Surrogate-model predictions

Formula  System  Method  Binding energy (positive if they attract) (Na_Hf(-1) + H_i(+1) → Na_Hf–H_i(0)) [eV]
m-hafnium dioxide  Na<sub>Hf</sub>-H<sub>i</sub>  surrogate HSE06  0.87